Machine-learning estimates, not calculations

* P-3m1 Pr2O3(0001) on P63mc CdBr2(0001): estimated r2SCAN+rVV10 work of separation 0.48 J/m²
* Re(0001)/Cs₂ZrCl₆(111): estimated r2SCAN+rVV10 (remark: this method failed a lab check: work of separation) work of separation 0.4 J/m²
* PtSi(100)/Re(101̄1): estimated r2SCAN+rVV10 work of separation 4.14 J/m²
* P63/mmc Co(10-10) on Cmcm YGe(001): estimated r2SCAN+rVV10 work of separation 2.95 J/m²
* SrNbO₃(100)/SrRuO₃(100): estimated r2SCAN+rVV10 work of separation 4.13 J/m²
* Pm-3m TbHg(110) on P2/c InTaO4(110): estimated r2SCAN+rVV10 (remark: this method failed a lab check: work of separation) work of separation 2.72 J/m²
* PdTe(101̄0)/ThCl₄(101): estimated r2SCAN+rVV10 (remark: this method failed a lab check: work of separation) work of separation 0.26 J/m²
* P63/mmc Pt2Si3(10-10) on Fddd TiSi2(111): estimated r2SCAN+rVV10 work of separation 2.34 J/m²
* P42/mnm RuO2(100) on Fm-3m PbS(100): estimated r2SCAN+rVV10 (remark: this method failed a lab check: work of separation) work of separation 0.58 J/m²
* Ag₃Sn(100)/Ag₂BaS₂(0001): estimated r2SCAN+rVV10 (remark: this method failed a lab check: work of separation) work of separation 0.97 J/m²
* MgSiAs₂(001)/cubic CdSe(110): estimated r2SCAN+rVV10 work of separation 0.88 J/m²
* Ti₃Ge(101)/ZnO(112̄0): estimated r2SCAN+rVV10 (remark: this method failed a lab check: work of separation) work of separation 3.09 J/m²
* Pb(111)–Zr-ended orthorhombic perovskite-structured SrZrO₃(101) interface: estimated r2SCAN+rVV10 (remark: this method failed a lab check: a work of adhesion's change between two substrates) work of separation 0.6 J/m²
* R-3m KNdTe2(0001) on Pnma SrCaSn(100): estimated r2SCAN+rVV10 work of separation 0.59 J/m²
* Fm-3m PbS(100) on Fd-3m C(111): estimated r2SCAN+rVV10 work of separation 2.46 J/m²
* Ni(001)–V-ended aluminium diboride-structured VB₂(0001) interface: estimated r2SCAN+rVV10 (remark: this method has passed no lab check, and failed one on pairs that react) work of separation 5.72 J/m²
* P6/mmm MgB2(10-11) on Fm-3m TaC(100): estimated r2SCAN+rVV10 work of separation 2.07 J/m²
* PtSi(011)/Sn(101): estimated r2SCAN+rVV10 work of separation 1.57 J/m²
* I4/mcm Mo5Si3(101) on P-6m2 LiPd(10-11): estimated r2SCAN+rVV10 work of separation 2.84 J/m²
* SmRh(110)/RuSb₂(010): estimated r2SCAN+rVV10 (remark: this method failed a lab check: work of separation) work of separation 2.1 J/m²
* HfTe₃(001)/V₂AlC(0001): estimated r2SCAN+rVV10 work of separation 2.15 J/m²
* TiSe₂(0001)/Ta(100): estimated r2SCAN+rVV10 work of separation 2.41 J/m²
* Th(100)/TiN(100): estimated r2SCAN+rVV10 work of separation 1.96 J/m²
* TaSe₃(101̄)/BaSiF₆(112̄0): estimated r2SCAN+rVV10 (remark: this method failed a lab check: work of separation) work of separation 0.18 J/m²